Machine-learning estimates, not calculations

compound & case & theory & remark & acceptor ionization energy (0/-) [eV] \\
\hline
baddeleyite (zirconium(IV) oxide) & Nb incorporated on the Zr sublattice paired with N at an interstitial site & estimated HSE06 hybrid DFT & shallow levels aren't counted & 3.27 \\